These calculated values have been blurred a little, so none is exact

Q: What does approximate r2SCAN give for interstitial As with charge +5 in HfZrO4 (space group Pc) (ordered ferroelectric)?
A: The migration energy (along [1 0 0]) is 2.48 eV.

Task: estimate the approximate HSE06 result for W at a site normally held by In and the C-on-O substitution on neighbouring sites in bixbyite In2O3 (remark: a level of C_O–W_In may be missing).
Answer: E_C − ε(+3/+1) 1.2 eV

Q: What does approximate HSE06 give for W substituting for Hf in HfO2 (space group Pca21)?
A: The transition level for -1/-3 relative to the VBM is 4.86 eV.

Q: What does approximate HSE06 give for vacancy-assisted Cl on O sites (with V_O) [+1] in litharge-type SnO?
A: The hopping barrier for long-range diffusion (within the (0 0 1) plane) is 1.24 eV.

Q: What does approximate r2SCAN give for the +1 state of Al_i in SiC (4H)?
A: The long-range migration barrier (within the (0 0 1) plane) is 1.07 eV.

Q: What does approximate HSE06 give for substitutional Ga on the Al sublattice next to a V_N vacancy in 2H-AlN?
A: The fixed-charge binding energy for Ga_Al(0) + v_N(+2) → Ga_Al–v_N(+2) is 0.36 eV.

Q: What does approximate r2SCAN give for Cl_int(+1) in Al2O3 (θ-phase)?
A: The hopping barrier for long-range diffusion (along [0 1 0]) is 0.4 eV.